According to ML-r2SCAN+rVV10, SiAlBON glass (18.6 at.% Si, 14.2 at.% Al, 4.5 at.% B, 57.7 at.% O and 5 at.% N) (remark: a learned potential made the glass) has a density ρ of 2.5 g cm⁻³.

At the ML-r²SCAN level, Zr–Y–W glass (72 at.% Zr, 18 at.% Y and 10 at.% W) (remark: a learned potential made the glass) shows a density ρ of 6.9 g cm⁻³.

At the ML-r²SCAN level, amorphous Co51Al27Fe22 (remark: a learned potential made the glass) shows a density ρ of 6.9 g cm⁻³.

At the ML-r2SCAN+rVV10 level, Ta–As–P–Te glass (7 at.% Ta, 10 at.% As, 5 at.% P and 78 at.% Te) (remark: a learned potential made the glass) shows a density ρ of 5.6 g cm⁻³.

According to ML-r2SCAN+rVV10, AlSiON glass (23.1 at.% Al, 17.4 at.% Si, 39.2 at.% O and 20.2 at.% N) (remark: a learned potential made the glass) has a density ρ of 2.9 g cm⁻³.

According to ML-r2SCAN+rVV10, Ge–Si–Te glass (6 at.% Ge, 18 at.% Si and 76 at.% Te) (remark: a learned potential made the glass) has a density ρ of 4.9 g cm⁻³.

According to ML-r2SCAN+rVV10, amorphous Hf70Ge19Al11 oxide (remark: a learned potential made the glass) has a density ρ of 7.9 g cm⁻³.

According to ML-r²SCAN, B–P glass (38 at.% B and 62 at.% P) (remark: a learned potential made the glass) has a density ρ of 3.8 g cm⁻³.

At the ML-r²SCAN level, amorphous Y48Pt44B8 (remark: a learned potential made the glass) shows a density ρ of 9.6 g cm⁻³.

At the ML-r2SCAN+rVV10 level, amorphous Al38Zr34Si19Ti9 oxide (remark: a learned potential made the glass) shows a density ρ of 3.9 g cm⁻³.

According to ML-r2SCAN+rVV10, zinc germanium hafnium oxide glass (Ge/(Zn+Ge+Hf) = 0.16, Hf/(Zn+Ge+Hf) = 0.1) (remark: a learned potential made the glass) has a density ρ of 5.9 g cm⁻³.

According to ML-r2SCAN+rVV10, Ti–Ag–Ge–Se glass (30 at.% Ti, 16 at.% Ag, 48 at.% Ge and 6 at.% Se) (remark: a learned potential made the glass) has a density ρ of 6.4 g cm⁻³.